formula; method; shortest distance across [Å]
film of orthorhombic PtGe2 (010) on hexagonal TaB2 (0001); ML-r2SCAN+rVV10; 2.5
I4/m Hf5Te4(110) on P42/mmc PtS(101); ML-r2SCAN+rVV10; 2.5
Pm-3m PrHg(110) on Cc Cu2SiS3(010); ML-r2SCAN+rVV10; 2.7
Fm-3m CaF2(110) on Pm-3m CsHgF3(110); ML-r2SCAN+rVV10; 2.2
film of hexagonal WN (0001) on cubic ScAl3 (100); ML-r2SCAN+rVV10; 2.5
P21/c PrCuS2(001) on F-43m CdS(110); ML-r2SCAN+rVV10; 2.4
film of cubic LaAlO3 (110) on cubic Fe3O4 (100); ML-r2SCAN+rVV10; 1.8
film of hexagonal MoTe2 (0001) on hexagonal NbSi2 (10-10); ML-r2SCAN+rVV10; 2.8